# Machine-learning estimates for materials that may not exist (not calculations)

When Zr0.68Hf0.14Ti0.11La0.07O1.965 glass is calculated with ML-r2SCAN+rVV10 (remark: a learned potential made the glass), the formation energy is -3.7 eV/atom.

When Ge0.59B0.41O1.795 glass is calculated with ML-r2SCAN+rVV10 (remark: a learned potential made the glass), the mass density is 3.0 g/cm^3.

We ran ML-r2SCAN+rVV10 on Ce(001) on top of Si-ended La2SiO5(010) (remark: this method failed a lab check) and found that its interfacial cleavage energy is 1.3 J/m2.

When amorphous SiO2/HfO2 with an oxide layer of 75% Mg and 25% Pm is calculated with ML-r²SCAN (remark: a learned potential made the glass; this method failed a lab check; the HfO2 is largely crystalline), the Vt shift is -0.41 V.

When I41/a HfGeO4(001) on I-42d CuInS2(110) is calculated with ML-r2SCAN+rVV10 with HSE06 band edges, the band offset VBM(HfGeO4) − VBM(CuInS2) is -3.3 eV.

We ran ML-r²SCAN on one bismuth and one zirconium atom with their lattice sites swapped in BiZr6Mg (Amm2) (charge: 0) and found that its formation energy of a close antisite pair is 1.2 eV.

When the interface of Ga0.25In0.75As with In0.5Ga0.5P0.5Sb0.5 on a (001) GaSb substrate is calculated with ML-HSE06 with spin–orbit coupling (remark: this method failed a lab check), the band offset VBM(In0.75Ga0.25As) − VBM(In0.5Ga0.5P0.5Sb0.5) is -0.2 eV.

When a dilute Al solute in Sc (P63/mmc) is calculated with ML-r²SCAN, the ΔH_sol (elemental solute reference) is -1.0 eV.

We ran ML-r²SCAN on BiGaO3 (Pnma) and found that its modulus of rigidity is 78 GPa.

When the Cr_Mn defect in MnMg2CaSe4 (I-4m2) (in the growth that favours it most) is calculated with ML-r2SCAN with HSE06 band edges (remark: further charges may be stable), the E_form (EF at midgap) is 0.6 eV.

When CaO(100) with a CsBr(110) overlayer is calculated with ML-r2SCAN+rVV10 (remark: this method failed a lab check), the work of separation (WoS) is 0.3 J/m2.

We ran ML-r2SCAN+rVV10 on BaSrFe2C2 (P-3m1) and found that its formation energy per atom is 0.1 eV/atom.

We ran ML-r2SCAN+rVV10 on Zn0.46Y0.36Te0.18O1.36 glass (remark: a learned potential made the glass) and found that its formation energy is -2.4 eV/atom.

We ran ML-r2SCAN+rVV10 on Pd(111) on Al-ended Nb2AlC(0001) (211 MAX structure) (remark: this method failed a lab check) and found that its interfacial cleavage energy is 4.8 J/m2.

We ran ML-r2SCAN+rVV10 on a (11-1) slab of UPb2Na2Se6 (C2/m) and found that its surface formation energy is 0.3 J/m2.

When the interface between Ag and a-SiO2 is calculated with ML-r²SCAN (remark: a learned potential made the glass; this method failed a lab check), the effective work function is 4.0 eV.

When Rb2HgO2(110) with a Ta5N6(10-10) overlayer is calculated with ML-r2SCAN+rVV10 (remark: this method failed a lab check), the work of separation (WoS) is 3.0 J/m2.

We ran ML-r²SCAN on Sc6MnCo16GePt4 (R-3m) and found that its incompressibility is 161 GPa.

We ran ML-r²SCAN on Al0.42Si0.36Sc0.22OxNy glass (N/(N+O) = 0.2) (remark: a learned potential made the glass) and found that its static dielectric constant is 10.

When C14H18MgO6 (P21/c) is calculated with ML-r2SCAN+rVV10, the effective hole mass is 9 m_e.

We ran ML-r²SCAN on AlBeTa4 (P4/mcc) and found that its formation energy per atom is -0.2 eV/atom.

When Hf23S35Sb42 glass is calculated with ML-r2SCAN+rVV10 (remark: a learned potential made the glass), the formation energy is -0.7 eV/atom.

When ScBiSe3 (R3m) is calculated with ML-r2SCAN+rVV10, the predicted electronic band gap is 1.3 eV.

We ran ML-HSE on C10H24BrN2KO5 (C2) and found that its predicted electronic band gap is 6.4 eV.

We ran ML-r2SCAN+rVV10 on AgCu5BaSbS7 (I-4) and found that its modulus of rigidity is 21 GPa.

We ran an ML model of a dielectric-dependent hybrid with spin–orbit coupling on the interface of NaNb0.5Ta0.5O3 with KTaO3 on a (001) LaAl0.5Y0.5O3 substrate (remark: this method failed a lab check) and found that its band offset VBM(NaTa0.5Nb0.5O3) − VBM(KTaO3) is 0.1 eV.

When a (001) slab of Cs3Fr6P16 (Fmmm) is calculated with ML-r2SCAN+rVV10, the surface formation energy is 0.2 J/m2.

We ran ML-r²SCAN on GaYLi2SiO2 (Pcca) (remark: without LO-TO splitting) and found that its highest Γ-point phonon frequency is 646 cm⁻¹.

When Co3B/AlN(000-1) is calculated with ML-r2SCAN with HSE06 band edges (remark: this method failed a lab check), the barrier height ΦBn is 2.5 eV.

When the Va_O defect in Li2VO6As (P-1) (in the growth that favours it most) is calculated with ML-r2SCAN with HSE06 band edges (remark: further charges may be stable), the E_form (EF at midgap) is 0.7 eV.

When a stack of two AgCN2H3 monolayers is calculated with ML-r2SCAN+rVV10 (remark: this method failed a lab check), the reversible work of separation per unit interface area is 0.36 J/m2.

When Al0.59Zr0.31Ta0.1O1.755 glass is calculated with ML-r²SCAN (remark: a learned potential made the glass), the static dielectric constant is 14.